Machine-learning estimates, not calculations

When B occupying one Hf site and the Hf monovacancy on neighbouring sites in HfO2 (space group Pca21) is calculated with surrogate HSE06 (remark: shallow levels aren't counted), the 0/-1 level, VBM-referenced is 1.35 eV.

We ran surrogate HSE06 on the 1NN complex of N on the Si sublattice with O substituting for C in 4H-SiC and found that its pair binding energy for a Fermi level at the conduction band's bottom is 2.67 eV.

When a pair made of interstitial vanadium and a substitutional aluminum atom in diamond cubic Si is calculated with ML-estimated HSE06 hybrid DFT, the pair binding energy (Fermi energy at mid-gap, energy cost of separating the pair) is 1.03 eV.

We ran ML-estimated HSE06 on interstitial Li as a nearest neighbour of interstitial C in zinc-blende ZnS and found that its binding energy (positive if they attract) (C_i(-2) + Li_i(+1) → C_i–Li_i(-1)) is 1.91 eV.

We ran ML-predicted HSE06 on a nearest-neighbor pair of a P_Al substitution and carbon in place of one aluminum atom in corundum (Al2O3) (remark: shallow levels aren't counted) and found that its +3/+1 level, VBM-referenced is 3.77 eV.

We ran ML-HSE06 on a V_Ge vacancy beside carbon replacing a germanium atom in rutile GeO2 and found that its fixed-charge binding energy for C_Ge(0) + v_Ge(-2) → C_Ge–v_Ge(-2) is 1.27 eV.

When diffusing I interstitials, q = -1 in InGaZnO4 (space group P2/m) (ordered crystalline) is calculated with surrogate r2SCAN, the diffusion barrier is 0.91 eV.

When interstitial S diffusion in GaN (space group P63mc) (wurtzite, charge -2) is calculated with surrogate HSE06, the migration barrier is 1.36 eV.

When Ge migration by the vacancy mechanism in MgO (space group Fm-3m) (rock-salt, on Mg's site, paired with a vacancy of Mg, charge 0) is calculated with estimated r2SCAN, the kinetic barrier to long-range diffusion is 2.59 eV.

When Ag at a Si site paired with an O_i interstitial in α-quartz SiO2 (space group P3221) is calculated with surrogate HSE06 (remark: shallow levels aren't counted), the energy of the -1/-2 transition above the valence band top is 3.82 eV.

We ran ML-HSE06 on interstitial C next to interstitial Mn in diamond (C) (remark: shallow levels aren't counted) and found that its +2/+1 ionization level above the VBM is 0.64 eV.

We ran ML-r2SCAN on Fe_i carrying total charge +1 in LaAlO3 (space group R-3c) (rhombohedral) and found that its migration barrier is 1.88 eV.